monolayer SnO on ZrSiSe / ML-r²SCAN+rVV10 with HSE06 band edges (remark: this method failed a lab check) / Φ$_{Bn}$: 2.33 eV
Ir(100)/1L-HfSe$_2$ contact / ML-r²SCAN+rVV10 with HSE06 band edges (remark: this method failed a lab check) / Φ$_{Bn}$: 0.46 eV